Estimates, from a fitted model

ML-estimated Debye temperature [K]
CaAs2, 288
Li0.8Mg0.2, 308
In0.5228Ga0.0162Nb3Te4, 210
W13Eu, 318
LiFe0.67Co0.33SbO4, 505
Ba2ErAg2Sb2P, 219
CeGe2Mo2C, 354
SmBiSSeO, 217